AgScSe₂ in I4̄2d, neutral vacancy on the selenium sublattice, μ_Se at the Se-rich limit by ML-r²SCAN+rVV10 → unrelaxed formation energy 4.29 eV
Sr₂Zn₂₁Ni₂RhAu₃ in P4/mmm by ML-r2SCAN → interband ε2 (5 eV) 4.56